ML estimates for possibly hypothetical materials (not simulated directly):

Within ML-DFT (r2SCAN), the MoScN$_{3}$(10$\bar{1}$4) surface (R3c, No. 161) is found to have a surface energy γ of 1.45 J m⁻².